# Predictions of a model fitted to DFT for materials that may not exist (not simulated directly)

We ran ML-r²SCAN on Ti₃CBi in Cmcm and found that its phonon-limited resistivity at 300 K is 47 μΩ cm. When Ni and Cr on each other's sites in Ni3Cr10O18 in P-3 (charge: 0) is calculated with ML-r²SCAN+U, the energy to exchange two nearby atoms is 0.74 eV. When amorphous Ca90Sb10 oxide is calculated with ML-r²SCAN (remark: a learned potential made the glass), the static dielectric constant is 13.9. When cobalt sulfarsenide (010)/copper indium sulfide (110) is calculated with ML-r²SCAN+rVV10 (remark: this method failed a lab check), the work of separation is 0.84 J/m².